Surrogate-model predictions

| crystal | method | remark | result |
|---|---|---|---|
| Pa-3 CuS<sub>2</sub> (100)/I4/mmm Ba<sub>2</sub>SnO<sub>4</sub> (001) junction | estimated r²SCAN+rVV10 | this method failed a lab check: work of separation | work per unit area to separate the interface into two free surfaces 0.48 J/m^2 |
| Fm-3m Xe(110) on Cmcm NaAlF4(010) | estimated r²SCAN+rVV10 | - | work per unit area to separate the interface into two free surfaces 0.11 J/m^2 |
| P-3m1 CaMg<sub>2</sub>Sb<sub>2</sub> (0001)/P4mm BaTiO<sub>3</sub> (110) junction | estimated r²SCAN+rVV10 | - | work per unit area to separate the interface into two free surfaces 1.1 J/m^2 |
| Fm-3m Rh (100)/Fm-3m ScB<sub>12</sub> (100) junction | estimated r²SCAN+rVV10 | - | work per unit area to separate the interface into two free surfaces 5.44 J/m^2 |
| Fm-3m Rb2S(110) on Pnma YScO3(001) | estimated r²SCAN+rVV10 | - | work per unit area to separate the interface into two free surfaces 0.92 J/m^2 |
| Pnma PtSi (100)/C2/m MnPS<sub>3</sub> (001) junction | estimated r²SCAN+rVV10 | this method failed a lab check: work of separation | work per unit area to separate the interface into two free surfaces 0.6 J/m^2 |
| P-62m TaN (10-11)/Immm Rb<sub>2</sub>PtS<sub>2</sub> (001) junction | estimated r²SCAN+rVV10 | this method failed a lab check: work of separation | work per unit area to separate the interface into two free surfaces 0.46 J/m^2 |
| P-3m1 SrZn<sub>2</sub>P<sub>2</sub> (0001)/Cmc2<sub>1</sub> HfGeTe<sub>4</sub> (010) junction | estimated r²SCAN+rVV10 | - | work per unit area to separate the interface into two free surfaces 0.28 J/m^2 |
| P6/mmm ScB<sub>2</sub> (11-20)/Fm-3m Ca (111) junction | estimated r²SCAN+rVV10 | - | work per unit area to separate the interface into two free surfaces 2.15 J/m^2 |
| P4/mbm Nb<sub>3</sub>B<sub>2</sub> (111)/P-3m1 CaMg<sub>2</sub>N<sub>2</sub> (10-11) junction | estimated r²SCAN+rVV10 | this method failed a lab check: work of separation | work per unit area to separate the interface into two free surfaces 2.05 J/m^2 |
| La(001) on TaN-ended TaN(0001) (ε-TaN structure) | estimated r²SCAN+rVV10 | this method has passed no lab check, and failed one on pairs that react | reversible work per unit area to separate the interface into two free surfaces 3.44 J/m^2 |
| Pbcn Mo<sub>2</sub>C (010)/C2/m TiO (001) junction | estimated r²SCAN+rVV10 | - | work per unit area to separate the interface into two free surfaces 3.39 J/m^2 |
| Pm-3m AuZn (100)/I-4 BPO<sub>4</sub> (100) junction | estimated r²SCAN+rVV10 | this method failed a lab check: work of separation | work per unit area to separate the interface into two free surfaces 0.46 J/m^2 |
| Im-3m Na(110) on C2/c LuNbO4(010) | estimated r²SCAN+rVV10 | this method failed a lab check: work of separation | work per unit area to separate the interface into two free surfaces 0.67 J/m^2 |
| P4/nmm SrTiN<sub>2</sub> (001)/Pnma Sb<sub>2</sub>Se<sub>3</sub> (100) junction | estimated r²SCAN+rVV10 | - | work per unit area to separate the interface into two free surfaces 0.48 J/m^2 |
| Os (0001) in contact with SnO<sub>2</sub> (101) (rutile type) | estimated r²SCAN+rVV10 | this method failed a lab check: a work of adhesion's change between two substrates | reversible work per unit area to separate the interface into two free surfaces 2.5 J/m^2 |